{"formula": "K(110)–VSi2(0001) interface", "xc": "ML-r2SCAN+rVV10", "remark": "this method failed a lab check", "work of separation [J/m²]": 0.86}
{"formula": "Ni(001)–SrVO3(110) interface", "xc": "ML-r2SCAN+rVV10", "remark": "this method failed a lab check", "work of separation [J/m²]": 1.77}
{"formula": "Al(111) on LiF(001) (rock salt structure)", "xc": "ML-r2SCAN+rVV10", "remark": "this method failed a lab check", "work of separation [J/m²]": 0.19}
{"formula": "Ir(001)–TiC(110) interface", "xc": "ML-r2SCAN+rVV10", "remark": "this method failed a lab check", "work of separation [J/m²]": 5.66}
{"formula": "Ir(001)–BeAl2O4(101) interface", "xc": "ML-r2SCAN+rVV10", "remark": "this method failed a lab check", "work of separation [J/m²]": 1.75}
{"formula": "CuAu(101) on MgO(001) (rock salt structure)", "xc": "ML-r2SCAN+rVV10", "remark": "this method failed a lab check", "work of separation [J/m²]": 0.75}
{"formula": "Au(001)–NbN(110) interface", "xc": "ML-r2SCAN+rVV10", "remark": "this method failed a lab check", "work of separation [J/m²]": 2.55}
{"formula": "Sb(0001) on Al-ended AlB2(0001) (aluminium diboride structure)", "xc": "ML-r2SCAN+rVV10", "remark": "this method failed a lab check", "work of separation [J/m²]": 0.59}